Calculated results with some random noise added

approximate HSE06 gives H at an interstitial site adjacent to the H_i defect in cubic BAs (space group F-43m) a binding energy at E_F = the conduction band's bottom of 0.43 eV. approximate r2SCAN predicts that Zr_Ti with a neighbouring V_Ti in TiC (space group Fm-3m) (rock-salt) (remark: The C atoms round a vacancy of Ti can bond to each other in many ways, of which a search meets only some) has a diffusion barrier (in all three dimensions) of 5.38 eV. approximate HSE06 predicts that N on O's site next to N on O's site in theta-Al2O3 (space group C2/m) has a stabilization energy of the pair in N_O(0) + N_O(0) → N_O–N_O(0) of 1.84 eV. approximate HSE06 predicts that Mg on Ti's site next to a vacancy of O in rutile TiO2 (remark: sensitive to the host's soft mode) has a binding energy evaluated at mid-gap of 0.21 eV. approximate HSE06 predicts that interstitial Cl atoms carrying total charge -1 in SnO2 (space group P42/mnm) (rutile) has a migration energy (along [0 0 1]) of 0.37 eV. approximate HSE06 predicts that interstitial H in h-BN (space group P63/mmc) has a transition level above valence band (+1/-1) of 3.33 eV. approximate HSE06 gives one Ga atom in place of a host In atom and N on the O sublattice side by side in bixbyite In2O3 (space group Ia-3) a binding energy (positive if they attract) (Ga_In(0) + N_O(0) → Ga_In–N_O(0)) of 0.18 eV. approximate HSE06 gives one N atom in an interstitial position adjacent to the Sn_Ga substitutional defect in wurtzite GaN a ε(+1/0) above the valence band maximum of 2.14 eV. approximate r2SCAN gives the interstitial Li atom in the +1 charge state in AlAs (zinc-blende) a migration energy (in all three dimensions) of 0.54 eV. approximate HSE06 gives Sn on Si's site next to interstitial Co in silicon (remark: at or just beyond a band edge in HSE06) a +1/0 charge-state transition energy above the VBM of 1.17 eV. approximate HSE06 gives the La_Hf-Sr_Hf pair in monoclinic HfO2 a binding energy at E_F = mid-gap of -0.29 eV. approximate r2SCAN gives Pt atom at an interstitial site with charge 0 in SiC (space group P63mc) (4H) a hopping barrier for long-range diffusion (within the (0 0 1) plane) of 0.25 eV. approximate HSE06 gives Mg on Si's site next to interstitial H in α-quartz SiO2 (remark: Mg_Si–H_i(-3) is lower with its parts further apart; the host may rearrange around Mg_Si–H_i(-3); Mg_Si–H_i(-3) may not be converged) a location of ε(-1/-3) above the valence band edge of 7.59 eV. approximate HSE06 gives a single Cu vacancy and Cl occupying one O site side by side in Cu2O (space group Pn-3m) a fixed-charge binding energy (q = 0) of 1.9 eV. approximate HSE06 predicts that N at an O site in hafnon (HfSiO4) has a transition level below conduction band (0/-1) of 5 eV. approximate HSE06 predicts that Y on Al's site next to Y on Al's site in wurtzite AlN has a distance of the +1/0 level below the conduction band of 5.68 eV.